{"formula": "triclinic K2Zn3Si2GeAs6", "sg": "P-1", "case": "cadmium atom occupying a silicon lattice site", "xc": "an ML model of the study of a defect (r2SCAN, against HSE06's band edges)", "remark": "further charges may be stable", "defect's formation energy in mid-gap, under the growth that favours it [eV]": 1.0}
{"formula": "orthorhombic SrCuScSe2S", "sg": "Cmcm", "case": "zirconium atom occupying a scandium lattice site, at the chemical potential limit most favorable to the defect", "xc": "ML-r2SCAN with HSE06 band edges", "remark": "further charges may be stable", "formation energy with Fermi level in mid gap [eV]": 0.1}
{"formula": "Hf3SnO8", "sg": "P2", "case": "V on Hf's site, in the growth that favours it most", "xc": "ML-r2SCAN with HSE06 band edges", "remark": "further charges may be stable", "formation energy with Fermi level in mid gap [eV]": 0.8}
{"formula": "cubic GeSi7", "sg": "P-43m", "case": "gallium atom occupying a germanium lattice site, at the chemical potential limit most favorable to the defect", "xc": "ML-r2SCAN with HSE06 band edges", "remark": "further charges may be stable", "formation energy with Fermi level in mid gap [eV]": 0.5}
{"formula": "rhombohedral HgGa4P4Se", "sg": "R3m", "case": "zinc atom occupying a selenium lattice site, at the chemical potential limit most favorable to the defect", "xc": "ML-r2SCAN with HSE06 band edges", "remark": "further charges may be stable", "formation energy with Fermi level in mid gap [eV]": 1.8}
{"formula": "ZnBi10O16", "sg": "R3m", "case": "Zn on Bi's site, in the growth that favours it most", "xc": "ML-r2SCAN with HSE06 band edges", "remark": "further charges may be stable", "formation energy with Fermi level in mid gap [eV]": 0.9}
{"formula": "andalusite-type Al2GeO5", "case": "interstitial oxygen", "xc": "an ML model of the study of a defect (r2SCAN, against HSE06's band edges)", "remark": "further charges may be stable", "defect's formation energy in mid-gap, under the growth that favours it [eV]": 2.7}
{"formula": "tetragonal Ag2InBSe4", "sg": "I-4", "case": "antisite selenium on the boron sublattice, at the chemical potential limit most favorable to the defect", "xc": "ML-r2SCAN with HSE06 band edges", "remark": "further charges may be stable", "formation energy with Fermi level in mid gap [eV]": 1.7}
{"formula": "monoclinic monocalcium dialuminate", "sg": "C2/c", "case": "sulfur atom occupying an oxygen lattice site, at the chemical potential limit most favorable to the defect", "xc": "ML-r2SCAN with HSE06 band edges", "remark": "further charges may be stable", "formation energy with Fermi level in mid gap [eV]": 1.4}
{"formula": "monoclinic LaInGeS4", "sg": "P21", "case": "nickel atom occupying a sulfur lattice site, at the chemical potential limit most favorable to the defect", "xc": "ML-r2SCAN+rVV10 with HSE06 band edges", "remark": "further charges may be stable", "formation energy with Fermi level in mid gap [eV]": 1.9}
{"formula": "trigonal SrCdSeTe", "sg": "P3m1", "case": "vanadium atom occupying a strontium lattice site, at the chemical potential limit most favorable to the defect", "xc": "ML-r2SCAN with HSE06 band edges", "remark": "further charges may be stable", "formation energy with Fermi level in mid gap [eV]": 1.1}
{"formula": "monoclinic Cs2VSeS2", "sg": "C2/m", "case": "missing cesium atom, at the chemical potential limit most favorable to the defect", "xc": "ML-r2SCAN+rVV10 with HSE06 band edges", "remark": "further charges may be stable", "formation energy with Fermi level in mid gap [eV]": 0.5}
{"formula": "orthorhombic CdZn3S4", "sg": "Pmn21", "case": "gold atom occupying a cadmium lattice site", "xc": "an ML model of the study of a defect (r2SCAN, against HSE06's band edges, with one trapped carrier's self-interaction removed)", "remark": "further charges may be stable", "defect's formation energy in mid-gap, under the growth that favours it [eV]": 0.8}
{"formula": "orthorhombic V2Pd3S8", "sg": "Pbam", "case": "interstitial sulfur, at the chemical potential limit most favorable to the defect", "xc": "ML-r2SCAN with HSE06 band edges", "remark": "further charges may be stable", "formation energy with Fermi level in mid gap [eV]": 1.1}
{"formula": "orthorhombic indium(II) sulfide", "sg": "Pnnm", "case": "vanadium atom occupying an indium lattice site", "xc": "an ML model of the study of a defect (r2SCAN, against HSE06's band edges)", "remark": "further charges may be stable", "defect's formation energy in mid-gap, under the growth that favours it [eV]": 1.7}
{"formula": "triclinic NbSe2Cl2", "sg": "P-1", "case": "interstitial hydrogen, at the chemical potential limit most favorable to the defect", "xc": "ML-r2SCAN+rVV10 with HSE06 band edges", "remark": "further charges may be stable", "formation energy with Fermi level in mid gap [eV]": 1.5}